Output of a DFT surrogate for possibly hypothetical materials.

YAg3Al2 [Cmcm] / ML-DFT-r2SCAN / interband ε2 (2 eV) 18.2
TiTa3Nb4 [P4/mmm] / ML-DFT-r2SCAN / states at Fermi level 1.47 per eV per atom
MoAuRuZn [F-43m] / ML-DFT-r2SCAN / wavelength (dip in reflectance) 529 nm
HfIrMg [P-62m] / ML-DFT-r2SCAN / interband ε2 (3 eV) 14.4